A fitted model's guesses for possibly hypothetical materials:

* amorphous Hf59B17Na16Cu8 oxide: ML-r²SCAN with HSE06's shift (remark: a learned potential made the glass; this method failed a lab check) estimated Tauc gap 4.77 eV
* Fm-3m Tl2PtCl6(100) on I4/mmm BaO2(110): ML-r²SCAN+rVV10 with HSE06 band edges valence offset (film less substrate) -1.25 eV